A fitted model's guesses for possibly hypothetical materials:

- SrLaTi4Ni2Pd2 (P21/m): ML-r2SCAN imaginary part of the interband dielectric function at 1.5 eV 25.2
- Y2NiRh3As4 (P-4m2): ML-r2SCAN imaginary part of the interband dielectric function at 1.5 eV 17.4
- Ti3Ir3GaGe2 (P-4m2, #115): ML-r2SCAN imaginary part of the interband dielectric function at 1.5 eV 21.3
- Cr2Ir2RuC4 (P-1): ML-r2SCAN imaginary part of the interband dielectric function at 1.5 eV 30.3